Estimates from a network trained on simulations for materials that may not exist (not calculations)

ML-HSE run on WZnSiN4 in No. 146 finished: optical permittivity ε_opt = 5.09
ML-r2SCAN and r2SCAN+rVV10 run on InEr3GeS7 in No. 14 finished: optical permittivity ε_opt = 7.15
ML-r²SCAN run on C7H13IO5 in No. 12 finished: optical permittivity ε_opt = 2.65
ML-r²SCAN run on AlBaGeF in No. 156 finished: r2SCAN-calculated ε_inf = 10.0
ML-r2SCAN0 run on zinc molybdate (ZnMoO4) in No. 12 finished: optical permittivity ε_opt = 3.34
ML-r²SCAN run on Ag2Sr3As6F26 in No. 12 finished: optical permittivity ε_opt = 2.39
ML-r²SCAN run on Cr5RbK2O15 in No. 7 finished: r2SCAN-calculated ε_inf = 3.36
ML-HSE run on NbC6H2O4N2·2H2O in P-1 finished: optical permittivity ε_opt = 3.10
ML-r²SCAN run on Na3FeSb4Pb2O14 in No. 155 finished: optical permittivity ε_opt = 4.65
ML-r2SCANh run on magnesium tantalate (MgTa2O6) in No. 162 finished: optical permittivity ε_opt = 4.09
ML-HSE run on NbFe3Sr3Ge2O14 in No. 123 finished: optical permittivity ε_opt = 3.96
ML-r²SCAN run on Ni3In2Mg4O10 in No. 1 finished: optical permittivity ε_opt = 4.05